A fitted model's guesses:

formula & method & remark & barrier height Φ$_{Bn}$ [eV] \\
\hline
Fm-3m Al(111) on P63/m Ca5P3O12F(0001) & ML-r2SCAN+rVV10 with HSE06 band edges & this method failed a lab check & 2.86 \\
Pnma Ir3Si4(100) on P63mc ZnO(11-20) & ML-r2SCAN+rVV10 with HSE06 band edges & this method failed a lab check & -0.08 \\
tetragonal Cu$_2$WS$_4$(001) covered by hexagonal Hf(10-11) & ML-r2SCAN+rVV10 with HSE06 band edges & this method failed a lab check & 0.75 \\
orthorhombic Zn$_2$SnO$_4$(010) [spinel (110)] covered by tetragonal In(110) & ML-r2SCAN+rVV10 with HSE06 band edges & this method failed a lab check & 0.18 \\
tetragonal Bi$_2$O$_2$Se(112) covered by cubic PrCd(110) & ML-r2SCAN+rVV10 with HSE06 band edges & this method failed a lab check; 4f levels left out & -0.64 \\
triclinic HfZrO$_4$(001) [baddeleyite (001)] covered by tetragonal CuAl$_2$(110) & ML-r2SCAN+rVV10 with HSE06 band edges & this method failed a lab check & 0.87 \\
orthorhombic YBO$_3$(100) covered by trigonal Ta$_2$C(10-10) & ML-r2SCAN+rVV10 with HSE06 band edges & this method failed a lab check & 2.46 \\
tetragonal BaTiO$_3$(100) covered by monoclinic Ni$_5$Ge$_3$(001) & ML-r2SCAN+rVV10 with HSE06 band edges & this method failed a lab check & 0.25 \\
cubic CdTe(110) covered by orthorhombic Pd$_2$B(010) & ML-r2SCAN+rVV10 with HSE06 band edges & this method failed a lab check & 0.41 \\
trigonal Mg$_3$Sb$_2$(10-11) covered by cubic Ba$_3$SnO(100), fit 2 & ML-r2SCAN+rVV10 with HSE06 band edges & this method failed a lab check & -0.01 \\
P63/mmc Ru(10-10) on P63/mmc Na3As(10-10), fit 2 & ML-r2SCAN+rVV10 with HSE06 band edges & this method failed a lab check & -0.38 \\
tetragonal NbO$_2$(100) covered by cubic Fe(111) & ML-r2SCAN+rVV10 with HSE06 band edges & this method failed a lab check & 0.49 \\
P213 RhSi(100) on Cmce LaOS(110) & ML-r2SCAN+rVV10 with HSE06 band edges & this method failed a lab check & 1.89 \\
orthorhombic ZnCl$_2$(010) covered by monoclinic NbSb$_2$(20-1) & ML-r2SCAN+rVV10 with HSE06 band edges & this method failed a lab check & 2.30 \\
rhombohedral MgCN$_2$(01-12) covered by cubic Au(100), fit 2 & ML-r2SCAN+rVV10 with HSE06 band edges & this method failed a lab check & 3.29 \\
Ti(101̄0) on a RbLaS₂(101̄4) substrate, coincidence cell 4 & ML-r2SCAN+rVV10 with HSE06 band edges & this method failed a lab check & 0.39 \\